Machine-learning estimates, not calculations

crystal	method	remark	work of separation [J/m²]
P4/mmm MnPt(101) on Pnma LaGaO3(110)	surrogate r²SCAN+rVV10	this method failed a lab check: work of separation	1.33
Fm-3m Rh(100) on P42/nmc Nb4O5(101)	surrogate r²SCAN+rVV10	-	2.95
hexagonal Co (101̄1)/orthorhombic Ni₂Ge (101)	surrogate r²SCAN+rVV10	-	4.12
tetragonal Nb₅Se₄ (110)/rhombohedral Al₂O₃ (011̄2)	surrogate r²SCAN+rVV10	this method failed a lab check: work of separation	0.85
tetragonal Ti₅Si₄ (100)/orthorhombic Ta₅B₆ (010)	surrogate r²SCAN+rVV10	-	4.57
cubic SrTl (100)/cubic SrTiO₃ (110)	surrogate r²SCAN+rVV10	this method failed a lab check: work of separation	1.24
interface between Pt (001) and C-terminated Ti₃AlC (001) (antiperovskite structure)	surrogate r²SCAN+rVV10	this method has passed no lab check, and failed one on pairs that react	4.78
fcc Ac (100)/tetragonal Ni₃P (100)	surrogate r²SCAN+rVV10	-	3.09
orthorhombic AuSn₄ (010)/cubic RuSi (100)	surrogate r²SCAN+rVV10	this method failed a lab check: work of separation	2.24
P42/n Zr3Ge(100) on Fm-3m Pt(100)	surrogate r²SCAN+rVV10	-	5.62
interface between Sn (100) and Sr-terminated SrHfO₃ (101) (orthorhombic perovskite structure)	surrogate r²SCAN+rVV10	this method failed a lab check: a work of adhesion's change between two substrates	0.78
cubic TmMg (100)/aragonite-type LaBO₃ (101)	surrogate r²SCAN+rVV10	this method failed a lab check: work of separation	1.65
cubic Co₂MnSi (111)/monoclinic YTaO₄ (010)	surrogate r²SCAN+rVV10	this method failed a lab check: work of separation	1.44
cubic YNiBi (110)/chalcopyrite ZnSnSb₂ (110)	surrogate r²SCAN+rVV10	-	1.78
hexagonal Hf (101̄0)/tetragonal TiAl (001)	surrogate r²SCAN+rVV10	-	3.97
Hf(0001) on NaTaO3(010) (orthorhombic perovskite structure)	surrogate r²SCAN+rVV10	this method failed a lab check: a work of adhesion's change between two substrates	1.36